{"compound": "melt-quenched amorphous 38.9Ta2O5-45.8SiO2-15.3HfO2 (mol%)", "method": "ML-r2SCAN with HSE06's shift", "remark": "a learned potential made the glass; this method failed a lab check", "estimated band gap energy by the Tauc method [eV]": 5.0}
{"compound": "iridium", "space_group": "Fm-3m", "system": "isolated Ta solute atom", "method": "ML-r²SCAN", "solution energy referenced to the solute's elemental chemical potential [eV]": -2.3}
{"compound": "TiGe", "space_group": "P4/mmm", "method": "ML-r²SCAN", "estimated bandgap energy [eV]": 0.0}
{"compound": "Ca2Mg9SnSb2P6(01-12) surface", "space_group": "R-3", "method": "ML-r²SCAN", "ionization potential [eV]": 4.1}
{"compound": "GePSe", "space_group": "Pmmm", "system": "at 300 K", "method": "ML-r2SCAN+rVV10", "monoisotopic lattice thermal conductivity [W/mK]": 8}
{"compound": "copper zirconate(010) surface", "space_group": "Amm2", "method": "ML-RPBE", "oxygen adsorption energy calculated with the RPBE functional [eV]": 2.7}
{"compound": "YRh2As2", "space_group": "P4/nmm", "method": "ML-r²SCAN", "bulk modulus K [GPa]": 152}
{"compound": "K2NaLiTe2", "space_group": "Ibam", "system": "temperature: 300", "method": "ML-r2SCAN+rVV10", "r2SCAN-BTE orientationally averaged lattice thermal conductivity at 300 K in the isotopically pure limit [W/mK]": 1.6}
{"compound": "MgZnAl4O8", "space_group": "R-3m", "method": "ML-r²SCAN", "electronic contribution to the dielectric constant from r2SCAN": 3.1}
{"compound": "HfTe2/1L BiOBr junction", "method": "ML-r2SCAN+rVV10 with HSE06 band edges", "remark": "this method failed a lab check", "n-SBH [eV]": 0.0}
{"compound": "Ti2N(110) covered by Pt(111)", "method": "ML-r2SCAN+rVV10", "remark": "this method failed a lab check", "ideal work of separation [J m-2]": 4.8}
{"compound": "Fm-3m ScN(100) on R-3m Ba3V2O8(01-15)", "method": "ML-r2SCAN+rVV10 with HSE06 band edges", "valence band step from Ba3V2O8 to ScN [eV]": 3.6}